Estimated by a model fitted to DFT

With estimated r²SCAN+rVV10, we obtain for a WC(11-20)/AgLaOS(001) junction (remark: this method failed a lab check: work of separation) a work of separation of 2.15 J/m².
With estimated r²SCAN+rVV10, we obtain for a Fe(100)/Ta3B2(111) junction a work of separation of 4.39 J/m².
Calculations on a CaO(100)/BaS(100) junction with estimated r²SCAN+rVV10 yield a work of separation of 0.45 J/m².
With estimated r²SCAN+rVV10, we obtain for I4/mmm Pt2Si(100) on Immm V3B4(001) a work of separation of 3.99 J/m².
Calculations on P4/nmm ZrSiS(001) on Cmcm YSi(010) with estimated r²SCAN+rVV10 yield a work of separation of 1.48 J/m².
Calculations on a MgAu(110)/AuSn4(001) junction with estimated r²SCAN+rVV10 yield a work of separation of 1.2 J/m².
With estimated r²SCAN+rVV10, we obtain for a BaMoO3(100)/GaP(100) junction (remark: this method failed a lab check: work of separation) a work of separation of 1.72 J/m².
With estimated r²SCAN+rVV10, we obtain for HfO2(111) (baddeleyite type) covered by Mg(0001) (remark: this method failed a lab check: a work of adhesion's change between two substrates) a work of separation of 0.84 J/m².
Calculations on I-42d ZnSnP2(100) on Pa-3 RuS2(100) with estimated r²SCAN+rVV10 yield a work of separation of 1.25 J/m².
With estimated r²SCAN+rVV10, we obtain for an Ir(100)/V2B3(010) junction a work of separation of 6.09 J/m².
Calculations on Pm-3m TmTl(110) on P4/mmm BaNb4O6(001) with estimated r²SCAN+rVV10 yield a work of separation of 2.07 J/m².
Calculations on a Ca3WO6(001)/PdSe2(001) junction with estimated r²SCAN+rVV10 yield a work of separation of 0.62 J/m².
With estimated r²SCAN+rVV10, we obtain for a ZrGe2(010)/LaCuO3(11-20) junction a work of separation of 4.42 J/m².
Calculations on SiC(110) (zinc blende type) covered by Pt3Sn(111) with estimated r²SCAN+rVV10 (remark: this method failed its lab check) yield a work of separation of 3.28 J/m².
With estimated r²SCAN+rVV10, we obtain for Fd-3m ZrW2(110) on F-43m GaN(110) (remark: this method failed a lab check: work of separation) a work of separation of 3.81 J/m².
With estimated r²SCAN+rVV10, we obtain for a TiH2(112)/cubic CdSe(110) junction (remark: this method failed a lab check: work of separation) a work of separation of 1.17 J/m².
Calculations on a PdHg(101)/NbGe2(10-10) junction with estimated r²SCAN+rVV10 yield a work of separation of 2.26 J/m².
With estimated r²SCAN+rVV10, we obtain for P-421c Pd4S(001) on Fm-3m Ni(100) a work of separation of 3.65 J/m².
Calculations on a Rh2P(111)/Ir(110) junction with estimated r²SCAN+rVV10 yield a work of separation of 3.79 J/m².
With estimated r²SCAN+rVV10, we obtain for a HgIn(10-14)/Nb3Au(100) junction a work of separation of 2.62 J/m².
With estimated r²SCAN+rVV10, we obtain for a Co2FeSi(111)/ZrTe2(0001) junction a work of separation of 1.89 J/m².
With estimated r²SCAN+rVV10, we obtain for Pnma Ru2Si(010) on P-31m PbSb2O6(10-11) (remark: this method failed a lab check: work of separation) a work of separation of 1.84 J/m².
Calculations on a BiTi8O7(010)/BaAgP(0001) junction with estimated r²SCAN+rVV10 (remark: this method failed a lab check: work of separation) yield a work of separation of 1.07 J/m².
Calculations on Cd(0001) on ScPO4(100) (zircon structure) with estimated r²SCAN+rVV10 (remark: this method failed a lab check: a work of adhesion's change between two substrates) yield a work of separation of 0.42 J/m².
Calculations on I41md NbP(001) on Cmcm SrSn(010) with estimated r²SCAN+rVV10 yield a work of separation of 1.71 J/m².
Calculations on a CuS(0001)/MgAl2Se4(0001) junction with estimated r²SCAN+rVV10 (remark: this method failed a lab check: work of separation) yield a work of separation of 0.51 J/m².
Calculations on an Y2BiO2(001)/Rh(110) junction with estimated r²SCAN+rVV10 yield a work of separation of 3.41 J/m².
Calculations on a Be(10-10)/Nb2Se3(10-1) junction with estimated r²SCAN+rVV10 yield a work of separation of 0.82 J/m².
Calculations on a ScRh3(100)/InAs(100) junction with estimated r²SCAN+rVV10 (remark: this method failed a lab check: work of separation) yield a work of separation of 3.46 J/m².
Calculations on a Mg(10-10)/AlAs(111)A junction with estimated r²SCAN+rVV10 (remark: this method failed a lab check: work of separation) yield a work of separation of 1.02 J/m².
With estimated r²SCAN+rVV10, we obtain for C2/m TiO(20-1) on R-3m GaGeTe(0001) (remark: this method failed a lab check: work of separation) a work of separation of 0.79 J/m².
With estimated r²SCAN+rVV10, we obtain for a Ta2GaC(0001)/Sr2B2O5(100) junction (remark: this method failed a lab check: work of separation) a work of separation of 1.16 J/m².